Calculated results with some random noise added

Crystal  System  Functional  Remark  Result
InGaZnO4  mobile interstitial Mn carrying total charge +3, ordered crystalline, unpaired electrons: 4  approximate HSE06  In r2SCAN a form with the displaced host atom further from the guest, or the host further rearranged, lies up to 0.1 eV below the lowest compact form  kinetic barrier to long-range diffusion (along [0 1 0]) 0.75 eV
Al2O3  Ca interstitial, q = +2, θ-phase  approximate HSE06  -  long-range migration barrier (along [0 1 0]) 1.06 eV